Task: estimate the ML-PBEsol+U result for monoclinic PbNiF4 [Cc].
Answer: max. longitudinal piezo voltage constant g 133 mV m/N

Q: What does ML-r2SCAN+rVV10 and r2SCAN give for tetragonal AgIn4AlTe8 [P-42m]?
A: The max. longitudinal piezo voltage constant g is 42 mV m/N.

Q: What does ML-r2SCAN give for orthorhombic AgB3Se5 [Pna21]?
A: The max. longitudinal piezo voltage constant g is 31 mV m/N.

Q: What does ML-r2SCAN give for tetragonal Y2Ge3O3N4 [P-421m]?
A: The max. longitudinal piezo voltage constant g is 13 mV m/N.

Q: What does ML-r2SCAN give for Mg2Al2O5 [Ima2]?
A: The max. longitudinal piezo voltage constant g is 29 mV m/N.

Q: What does ML-r2SCAN give for monoclinic Ag2CaSiSe2S2 [C2]?
A: The max. longitudinal piezo voltage constant g is 163 mV m/N.

Q: What does ML-r2SCAN+rVV10 and r2SCAN give for monoclinic Ag2HgSiSe3O [Cm]?
A: The max. longitudinal piezo voltage constant g is 173 mV m/N.

Task: estimate the ML-r2SCAN+rVV10 and r2SCAN result for orthorhombic Ba2GeSb2 [Cmc21].
Answer: max. longitudinal piezo voltage constant g 50 mV m/N

Q: What does ML-r2SCAN give for IrSiAsP [P21]?
A: The max. longitudinal piezo voltage constant g is 4 mV m/N.

Q: What does ML-r2SCAN give for trigonal MgZnTeS [P3m1]?
A: The max. longitudinal piezo voltage constant g is 75 mV m/N.

Task: estimate the ML-r2SCAN result for Zn2Ge2As3P [C2].
Answer: max. longitudinal piezo voltage constant g 10 mV m/N

Q: What does ML-r2SCAN give for monoclinic Co3Ti2O7Cl3 [P21]?
A: The max. longitudinal piezo voltage constant g is 34 mV m/N.

Q: What does ML-r2SCAN give for tetragonal Ba3Hg9Al4O16F4 [P422]?
A: The max. longitudinal piezo voltage constant g is 3 mV m/N.

Task: estimate the ML-r2SCAN result for orthorhombic Nd4O4S3 [Amm2].
Answer: max. longitudinal piezo voltage constant g 73 mV m/N

Q: What does ML-r2SCAN+U and HSE06 give for SrFe2O(BO3)2 [R32]?
A: The max. longitudinal piezo voltage constant g is 87 mV m/N.

Q: What does ML-r2SCAN give for NdPO4 [P21]?
A: The max. longitudinal piezo voltage constant g is 22 mV m/N.

Task: estimate the ML-r2SCAN+rVV10 and r2SCAN result for orthorhombic Ba2GeAs2 [Cmc21].
Answer: max. longitudinal piezo voltage constant g 33 mV m/N

Q: What does ML-r2SCAN give for trigonal Ho6MgSi2Se14 [P3]?
A: The max. longitudinal piezo voltage constant g is 191 mV m/N.

Q: What does ML-r2SCAN+rVV10 and r2SCAN give for monoclinic Tl2Te2Se [Cc]?
A: The max. longitudinal piezo voltage constant g is 192 mV m/N.

Task: estimate the ML-r2SCAN+U and HSE06 result for trigonal SrNiIrO6 [P312].
Answer: max. longitudinal piezo voltage constant g 15 mV m/N

Q: What does ML-r2SCAN and HSE06 give for NaO3 [Imm2]?
A: The max. longitudinal piezo voltage constant g is 287 mV m/N.

Task: estimate the ML-r2SCAN+U and HSE06 result for rhombohedral NiZrO3 [R3].
Answer: max. longitudinal piezo voltage constant g 35 mV m/N

Q: What does ML-r2SCAN give for Sr2V2O7 [P21]?
A: The max. longitudinal piezo voltage constant g is 39 mV m/N.

Task: estimate the ML-r2SCAN+rVV10 and r2SCAN result for In7GaAs8 [F-43m].
Answer: max. longitudinal piezo voltage constant g 8 mV m/N